Surrogate-model predictions for possibly hypothetical materials (not simulated directly)

| crystal | symmetry | method | result |
|---|---|---|---|
| HfGa | Pmmn | ML-DFT (r2SCAN) | transverse sound speed 2.60 km/s |
| TlAl3(BO3)4 | C2/c | ML-r2SCAN+rVV10 shifted to the HSE06 gap | direct absorption at 589 nm 0.0 per μm |
| Mg4ZnIn3 | Pmm2 | ML-DFT (r2SCAN) | colour CIELAB (L*) 92.8 |
| BaIn4Ga3 | P4/mmm | ML-DFT (r2SCAN) | mean interband ε2 from 800 to 2500 nm 38.2 |